Note: every value here is a machine-learned estimate of the named method's result; none was calculated or measured. Some random noise has been added.

This section concerns an overlayer of Cu(111) on TeO2(101) (paratellurite structure) with 3.5e14 atoms/cm² of F at the buried interface (remark: this method failed a lab check: a work of adhesion's change between two substrates), whose work of separation in ML-estimated r²SCAN+rVV10 is 0.8 J/m^2.
Modelling an overlayer of Co(0001) on MgWO4(010) (wolframite structure) with S at 0.15 monolayer coverage at the buried interface (remark: not checked against measurements) with ML-estimated DFT (r2SCAN), one finds that the work of separation (relaxed separated slabs minus the joined interface, per unit area, with the impurity on its preferred side) is 0.1 J/m^2.
With exchange and correlation described by ML-estimated DFT (r2SCAN), the film-substrate work of separation (including relaxation, with the impurity remaining on the surface where it is more stable) for the Ag(111)/SiO2(111) (α-cristobalite structure) stack with Ti at an areal density of 14.3 nm^-2 between the layers (remark: not checked against measurements) is 2.1 J/m^2.
The relaxed work of separation that ML-estimated r²SCAN+rVV10 assigns to the CuZn(110)/CoSi2(111) (fluorite structure) boundary decorated with Cl at 0.31 monolayer coverage (remark: this method has passed no lab check, and failed one on pairs that react) is about 0.7 J/m^2.
For the Bi(0001)/ZrO2(101) (tetragonal zirconia structure) boundary decorated with B at an areal density of 9.5 nm^-2 (remark: this method failed a lab check: a work of adhesion's change between two substrates), the relaxed separation work expected from ML-estimated r²SCAN+rVV10 is 0.63 J/m^2.
In this work, the relaxed work of separation (impurity left on the energetically preferred surface) for a layer of Sc(0001) on a substrate of TaN-terminated Ta2N(11-21) (ε-Fe2N structure) with 7.8 H atoms per square nanometre sandwiched between them (remark: not checked against measurements) at the ML-estimated DFT (r2SCAN) level is 3.1 J/m^2.
Method: ML-estimated r²SCAN+rVV10; property: relaxed work of separation; structure: YF3(111) (β-YF3 structure) covered first with a sheet density of 1.2e15 C atoms per cm² and then with RuAl(110) (remark: this method failed a lab check: a work of adhesion's change between two substrates); value: about 0.47 J/m^2.
For the Cu(001)/TiSi-terminated Ti5Si3(0001) (Mn5Si3 structure) stack with 12.5 atoms/nm² of H between the layers (remark: this method has passed no lab check, and failed one on pairs that react), we find the ML-estimated r²SCAN+rVV10 interfacial work of separation (both surfaces relaxed, impurity retained by the one that binds it more strongly) to be about 2.2 J/m^2.
The relaxed film-substrate work of separation for In(101) deposited over 5.5e14 Cl atoms per square centimetre on Sr-terminated SrVO3(001) (cubic perovskite structure) (remark: this method has passed no lab check, and failed one on pairs that react), according to ML-estimated r²SCAN+rVV10, is 0.6 J/m^2.
For a system consisting of HfSi(210) (FeB structure) covered first with 10.4 atoms/nm² of F and then with Nb(110) (remark: this method has passed no lab check, and failed one on pairs that react), the ML-estimated r²SCAN+rVV10 relaxed work of separation (cost per unit area of detaching the film, with the impurity on the more favourable face) is 1.26 J/m^2.
For the Ag(001)/Al2O3(0001) (corundum structure) boundary decorated with S at an areal density of 6.1 nm^-2 (remark: not checked against measurements), ML-estimated DFT (r2SCAN) gives the relaxed work of adhesion as about 0.6 J/m^2.
The relaxed work of separation (impurity left on the energetically preferred surface) that ML-estimated DFT (r2SCAN) assigns to TiAl(101) on ZrO2(210) (polar orthorhombic hafnia structure) with Mg at 7.8 atoms per nm² where the two meet (remark: not checked against measurements) is about 1.55 J/m^2.
